Estimates only: a machine-learned model predicted what each named method would give, and no value below is a calculation or measurement. Some random noise has been added.

In this work, the E_b (neutral defects, positive means attraction) for vanadium at a substitutional site paired with Ag at a substitutional site in α-germanium at the surrogate HSE06 level is 0.8 eV.
Modelling V2B3 on Si(001) with the ruthenium interstitial at the interface (remark: an idealized interface) with surrogate r2SCAN, one finds that the segregation energy (energy change on moving the dopant from inside the semiconductor to its most stable interface site) is -2.8 eV.
The surrogate r²SCAN+rVV10 relaxed work of separation (impurity left on the energetically preferred surface) for a layer of Co(0001) on a substrate of LaScO3(100) with hydrogen impurities at 8.0e14 cm⁻² sandwiched between them (remark: this method failed a lab check: a work of adhesion's change between two substrates) is about 0.9 J/m².
In surrogate HSE06, the pairing energy (neutral pair from neutral constituents, positive if bound) associated with the In–Cd complex (In<sub>Sr</sub>–Cd<sub>Ti</sub>) in antiferrodistortive SrTiO<sub>3</sub> is about 3.5 eV.
Estimated work of separation (relaxed separated slabs minus the joined interface, per unit area, with the impurity on its preferred side) for an interface holding 13.6 atoms of chromium per square nanometre between Cu(111) and N-terminated tungsten carbide-structured TaN(10-12) (remark: this method has passed no lab check, and failed one on pairs that react) (surrogate r²SCAN+rVV10): 3.8 J/m².
This section concerns interstitial vanadium attached to a complex of one vacancy and four Sb on adjoining lattice sites in elemental silicon (Si), whose interstitial binding energy (relative to the existing neutral cluster and a distant neutral interstitial, positive if bound) in surrogate HSE06 is 1.27 eV.
Note on substitutional arsenic on the Si site at the interface of HfOs (relaxed from COD 1523505) on Si(110) (remark: an idealized interface): segregation energy per dopant atom with surrogate r2SCAN is -0.8 eV.
With surrogate r2SCAN, the interface segregation energy (referenced to the dopant inside the semiconductor, negative if the best interface site attracts it) for the Ta_i defect where Pt meets Ge(111) (remark: an idealized interface) is -3.2 eV.
Question: For the W_i defect sitting between the Ru film and the Ge(110) surface (remark: an idealized interface), what is the segregation energy per dopant atom in surrogate r2SCAN? Answer: about -4.46 eV.
This section concerns the scandium interstitial sitting between the Y film and the Ge(111) surface (remark: an idealized interface), whose interface segregation energy (lowest-energy interface site minus semiconductor bulk site) in surrogate r2SCAN is -3.4 eV.
If you need the binding energy of the complex for neutral pair from neutral constituents (energy cost of separating the pair) for N on O's site next to P on O's site in rutile SnO2 (P42/mnm), surrogate HSE06 gives about 2.56 eV.
Next is interstitial B next to interstitial Nb in InGaZnO4 (P2/m, an ordered alloy), where surrogate HSE06 puts the association energy (energy cost of separating the pair) for neutral defects at about -0.2 eV.
This section concerns substitutional Pt neighboring interstitial Ag in diamond-cubic Ge, whose binding energy (positive if they attract) (between neutral defects) in surrogate HSE06 is 1.1 eV.
The entry for a Te–Au defect pair (TeO–AuSc) in cubic scandia records the surrogate HSE06 binding energy (positive if they attract) (between neutral defects) as 2.6 eV.
Surrogate HSE06 puts the complex binding energy (neutral defects, energy released on pairing) for Br_O–Tiᵢ in rutile titanium(IV) oxide (P4₂/mnm, #136) at about -0.7 eV.
In surrogate HSE06, the Eb (energy cost of separating the pair) for neutral pair from neutral constituents associated with a pair made of an iron interstitial defect and arsenic replacing oxygen in beta-Ga2O3 is about 1.9 eV.
For the pair binding energy for neutral defects (positive if bound) of a boron–zirconium defect pair (B(Be)–Zr(i)) in wurtzite BeO (No. 186), surrogate HSE06 yields about 0.98 eV.
We consider N(i)-Ag(Mg) in magnesium oxide (MgO) (Fm-3m), for which the surrogate HSE06 E_bind (energy cost of separating the pair) for neutral defects is 1.6 eV.
